A machine-learned model estimated all of the following values to approximate the stated functional; they are not calculations or measurements. Some random noise has been added.

If surrogate HSE06 is used for a defect pair in In0.5Ga0.5As, with In and Ga in alternate (001) planes (the real alloy is mostly random) with a single Li atom replacing Ga next to H at an interstitial site, the resulting neutral-pair binding energy (positive when the pair is more stable than its separate neutral parts) is 1.9 eV.
[surrogate HSE06] The neutral-pair binding energy for a pair of adjacent defects in monolayer WS2 comprising a vacancy on the W sublattice and F on the S sublattice is 2.1 eV.
What does surrogate HSE06 give for the pair binding strength (energy by which the neutral pair lies below its separate neutral constituents) of As at a site normally held by Sc next to a single F interstitial in bixbyite Sc2O3? 4.1 eV.
For Ru at an interstitial site and the S_i defect side by side in diamond, we find the surrogate HSE06 binding energy (separated minus paired, all defects neutral) to be 5.9 eV.
This section concerns bixbyite Sc2O3 containing the Pt-on-Sc substitution and Zr at an interstitial site as nearest neighbours, whose pair binding energy (energy of the isolated neutral defects minus that of the neutral pair) in surrogate HSE06 is about 5.2 eV.
Note on monoclinic HfO2 containing substitutional Co on the Hf site and an extra Mn atom between lattice sites as nearest neighbours (remark: all defects neutral): defect-defect binding energy with surrogate HSE06 is about 6.1 eV.
The surrogate HSE06 functional places the binding energy (neutral pair relative to its separate neutral parts, positive if bound) for interstitial Ni and a single W vacancy side by side in WSe2 (P63/mmc) at 2.6 eV.
Evaluating the binding energy (neutral pair relative to its separate neutral parts, positive if bound) for the Pd interstitial adjacent to a single Pt atom replacing Si in 3C-SiC with surrogate HSE06 gives 2.8 eV.
Surrogate HSE06 pair binding strength (energy by which the neutral pair lies below its separate neutral constituents) for a pair of adjacent defects in GaP (F-43m) comprising interstitial Ru and Cu at an interstitial site: 0.6 eV.
Within the surrogate HSE06 approximation, the pair binding strength (energy by which the neutral pair lies below its separate neutral constituents) for the Re_Si substitutional defect as a nearest neighbour of substitutional Cu on the Si site in SiO2 takes the value about 3.7 eV.
